Estimates for ideal, clean interfaces

[ML-r²SCAN+rVV10] Cr(110) on top of C-ended Ti3AlC(111) (antiperovskite type) (remark: this method has passed no lab check, and failed one on pairs that react): work of separation = 4.72 J/m²
[ML-r²SCAN+rVV10] cubic TiN(100)/cubic LiZn(110) junction: work of separation = 1.3 J/m²
[ML-r²SCAN+rVV10] monoclinic NbTe2(10-1)/orthorhombic SrSn(010) junction: work of separation = 0.71 J/m²
[ML-r²SCAN+rVV10] F-43m LiZnP(110) on F-43m TiPtGe(110): work of separation = 2.51 J/m²
[ML-r²SCAN+rVV10] rutile RuO2(100)/cubic ZnS(110) junction (remark: this method failed a lab check: work of separation): work of separation = 0.62 J/m²
[ML-r²SCAN+rVV10] orthorhombic NiGe(101)/triclinic Bi4O7(010) junction (remark: this method failed a lab check: work of separation): work of separation = 0.99 J/m²
[ML-r²SCAN+rVV10] tetragonal Ta5Si3(110)/cubic HfO2(110) junction (remark: this method failed a lab check: work of separation): work of separation = 2.55 J/m²
[ML-r²SCAN+rVV10] tetragonal Hf5Te4(110)/B1 NaI(100) junction (remark: this method failed a lab check: work of separation): work of separation = 0.34 J/m²
[ML-r²SCAN+rVV10] cubic LiCl(100)/cubic Cs2TeCl6(110) junction: work of separation = 0.19 J/m²
[ML-r²SCAN+rVV10] Fm-3m ZrO2(110) on F-43m BeS(110): work of separation = 2.15 J/m²
[ML-r²SCAN+rVV10] tetragonal TiGa3(112)/rhombohedral ZnPtF6(01-12) junction (remark: this method failed a lab check: work of separation): work of separation = 1.46 J/m²
[ML-r²SCAN+rVV10] cubic Ca(111)/cubic Cu3Au(111) junction: work of separation = 2.29 J/m²
[ML-r²SCAN+rVV10] hexagonal Ta4AlC3(0001)/A15 Nb3Au(100) junction: work of separation = 4.8 J/m²
[ML-r²SCAN+rVV10] NaCl-type ThSe(100)/orthorhombic V3B4(001) junction: work of separation = 2.51 J/m²
[ML-r²SCAN+rVV10] orthorhombic YF3(010)/monoclinic BiVO4(11-1) junction: work of separation = 0.32 J/m²
[ML-r²SCAN+rVV10] Fm-3m Rh(100) on Pn-3m Ag2O(100) (remark: this method failed a lab check: work of separation): work of separation = 3.2 J/m²
[ML-r²SCAN+rVV10] Pm-3m CoAl(110) on Pm-3n Nb3Sn(110): work of separation = 3.89 J/m²
[ML-r²SCAN+rVV10] monoclinic Nb2Se(001)/cubic Co2MnSi(111) junction: work of separation = 2.59 J/m²
[ML-r²SCAN+rVV10] P63/mmc Ti2InN(10-10) on P21/m MoTe2(001): work of separation = 0.79 J/m²
[ML-r²SCAN+rVV10] TiSi2(021) (Cmcm)/fcc Ac(110) junction: work of separation = 2.25 J/m²
[ML-r²SCAN+rVV10] tetragonal ZnSnAs2(100)/cubic SrS(100) junction: work of separation = 0.62 J/m²
[ML-r²SCAN+rVV10] F-43m TiPtGe(100) on P4/nmm BiOBr(001): work of separation = 0.52 J/m²
[ML-r²SCAN+rVV10] I4/m Zr5Te4(110) on P-62m Pd2Ge(10-10): work of separation = 1.75 J/m²
[ML-r²SCAN+rVV10] Hf(0001) on top of ZrN(001) (rock salt type) (remark: this method has passed no lab check, and failed one on pairs that react): work of separation = 2.93 J/m²